Estimated by a model fitted to DFT

{"formula": "3C-silicon carbide", "sg": "F-43m", "case": "vacancy-mediated Mg diffusion on the Si sublattice, 2- charge state", "xc": "surrogate HSE06", "migration barrier [eV]": 4.18}
{"formula": "monoclinic HfO2", "sg": "P21/c", "case": "interstitial O next to interstitial vanadium (V, which isn't a vacancy)", "xc": "ML-predicted HSE06", "binding energy (positive if they attract) (O_i(-2) + vanadium_i(+2) → O_i–vanadium_i(0)) [eV]": 1.53}